Surrogate-model predictions

An iron-on-gallium substitution complexed with a hafnium-on-gallium substitution (FeGa–HfGa) in gallium nitride was studied in ML-DFT-HSE06, where its association energy (neutral pair from neutral constituents, > 0 is attractive) equals 1.14 eV. Within estimated DFT-HSE06, interstitial F next to interstitial Ni in wurtzite ZnO (P63mc) is found to have an association energy ((F_i–Ni_i)^{0} from F_i^{1-} + Ni_i^{1+}, > 0 is attractive) of 0.8 eV. Within ML-DFT-HSE06, a phosphorus-on-boron substitution complexed with interstitial beryllium (P_B–Be_i) in cubic boron arsenide is found to have an association energy ((P_B–Be_i)^{0} from P_B^{0} + Be_i^{0}, > 0 is attractive) of 0.45 eV. Within ML-predicted DFT-HSE06, N on B's site next to a vacancy of B in BN (F-43m) is found to have an association energy ((N_B–V_B)^{1-} from N_B^{0} + V_B^{1-}, > 0 is attractive) of 2.75 eV. Within ML-predicted DFT-HSE06, a boron-on-carbon substitution complexed with a zinc-on-carbon substitution (BC–ZnC) in 4H-silicon carbide (P63mc, #186) is found to have an association energy ((B_C–Zn_C)^{2-} from B_C^{1-} + Zn_C^{1-}, > 0 is attractive) of 0.02 eV. Within ML-predicted DFT-HSE06, a tungsten-on-scandium substitution complexed with the oxygen vacancy (WSc–VO) in C-type scandium oxide is found to have an association energy ((W_Sc–V_O)^{4+} from W_Sc^{2+} + V_O^{2+}, > 0 is attractive) of -0.77 eV. A potassium-on-aluminum substitution complexed with a tantalum-on-aluminum substitution (KAl–TaAl) in corundum (alumina) was studied in ML-predicted DFT-HSE06, where its association energy ((K_Al–Ta_Al)^{2-} from K_Al^{2-} + Ta_Al^{0}, > 0 is attractive) equals 0.37 eV. N on O's site next to Sc on Si's site in alpha-quartz SiO2 (P3221) was studied in surrogate DFT-HSE06, where its association energy (neutral pair from neutral constituents, > 0 is attractive) equals 1.67 eV. Within ML-predicted DFT-HSE06, a calcium-on-tin substitution complexed with a magnesium-on-tin substitution (CaSn–MgSn) in cassiterite (tin dioxide) is found to have an association energy (Fermi level at the conduction band minimum, > 0 is attractive) of -1.62 eV. Within ML-predicted DFT-HSE06, S on Si's site next to interstitial Na in diamond cubic Si (Fd-3m) is found to have an association energy ((S_Si–Na_i)^{1+} from S_Si^{0} + Na_i^{1+}, > 0 is attractive) of 0.68 eV. An aluminum-on-hafnium substitution complexed with the hafnium vacancy (AlHf–VHf) in monoclinic hafnium oxide was studied in ML-estimated DFT-HSE06, where its association energy ((Al_Hf–V_Hf)^{3-} from Al_Hf^{1-} + V_Hf^{2-}, > 0 is attractive) equals 0.76 eV. A tin-on-gallium substitution complexed with a tantalum-on-gallium substitution (SnGa–TaGa) in beta-gallium oxide was studied in ML-estimated DFT-HSE06, where its association energy ((Sn_Ga–Ta_Ga)^{3+} from Sn_Ga^{1+} + Ta_Ga^{2+}, > 0 is attractive) equals -0.68 eV.